Machine-learning estimates, not calculations

2H-MoS2 in P63/mmc, nearest-neighbor pair of In at a Mo site and Al on the Mo site
functional: ML-estimated HSE06
binding energy for E_F pinned at mid-gap: -0.58 eV

Si3N4, Ta atom at an interstitial site with charge +1, β-phase
functional: estimated r2SCAN
kinetic barrier to long-range diffusion: 0.59 eV

4H-SiC, nearest-neighbor pair of substitutional Y on the Si sublattice and a Mg atom occupying a Si site
functional: surrogate HSE06
remark: shallow levels aren't counted
ε(0/-1) − E_V: 0.77 eV

wurtzite GaN, Mg on Ga's site next to a vacancy of N
functional: ML-predicted HSE06
neutral complex dissociation energy: 3.9 eV

zinc-blende BAs, substitutional Ag on the B sublattice diffusing with a B vacancy in charge state -1
functional: estimated r2SCAN
migration barrier: 3.74 eV

hafnon, HfSiO4, Ba_Hf-Ga_Si pair
functional: surrogate HSE06
E_B (neutral): 0.62 eV

2H-WS2 in P63/mmc, nearest-neighbour configuration of substitutional O on the S site and a single Br atom replacing S
functional: estimated HSE06
binding energy when E_F lies at mid-gap: 0.09 eV

diamond, mobile interstitial Ag in the -1 charge state
functional: ML-predicted r2SCAN
migration barrier: 5.07 eV